compound	symmetry	system	functional	deepest defect level measured from the nearest band edge [eV]
RuGe2O6	C2/c	interstitial Cu	ML-r²SCAN, against HSE06's band edges	0.97
cesium cadmium tribromide	#62	selenium substitutional on bromine (Se_Br)	ML-r²SCAN+rVV10, against HSE06's band edges	1.64
CuAu2TaTe4 (copper gold tantalum telluride)	#111	interstitial cobalt (Co_i)	ML-r²SCAN+rVV10, against HSE06's band edges	0.431
Cs2EuBiO4	P1	Ge on Bi's site	ML-r²SCAN+rVV10, against HSE06's band edges	1.06
Cu7InAl6O14	R-3	N on O's site	ML-r²SCAN, against HSE06's band edges	0.71
Ga7GdO12 (gallium gadolinium oxide)	#2	interstitial hydrogen (H_i)	ML-r²SCAN, against HSE06's band edges	0.440
dibismuth triselenide	#12	interstitial nitrogen (N_i)	ML-r²SCAN+rVV10, against HSE06's band edges	0.319
ordered MgGe0.5Si0.5N2	#31	interstitial bromine (Br_i)	ML-r²SCAN, against HSE06's band edges	1.36